| formula | symmetry | method | result |
|---|---|---|---|
| YAl3C3 | P-6m2, #187 | ML-r2SCAN+rVV10 | cell volume per atom 12.5 Å3/atom |
| KGaSb4 | Pnma, #62 | ML-r²SCAN | DOS effective mass m*_DOS (holes) 0.88 m0 |
| ZrV2In2NiRu | P-3m1, #164 | ML-r²SCAN | smallest principal plasma frequency 1.54 eV |
| Pt(111) bonded to MoB2(01−12) | - | ML-r2SCAN+rVV10 | interface spacing 1.81 Å |
| Ca2LaHfTaSi2N8 | P21 | ML-r²SCAN | elastic tensor component C12 93 GPa |
| Cs2RbCa2F7 | I4/mmm | ML-r²SCAN | hole effective mass mh* in the (001) plane 8.2 m0 |
| LaY2Al | Immm, #71 | ML-r²SCAN | reflectance at 633 nm 56.7 % |
| KAgSc2O4 | P-3m1, #164 | ML-r²SCAN | r2SCAN band gap without spin-orbit coupling 3.05 eV |
| NpAu2Si2 | I4/mmm, #139 | ML-r²SCAN | worst-axis ρ0λ 24.9 ×10⁻¹⁶ Ω m² |
| VIrRu4 | Cmc2_1, #36 | ML-r²SCAN | worst-axis ρ0λ 12.8 ×10⁻¹⁶ Ω m² |
| HoTe6Br3 | R-3c, #167 | ML-r2SCAN+rVV10 | elastic tensor component C33 46 GPa |
| SrNiInGa | R3m, #160 | ML-r²SCAN | SOC-corrected cohesive energy 3.24 eV per atom |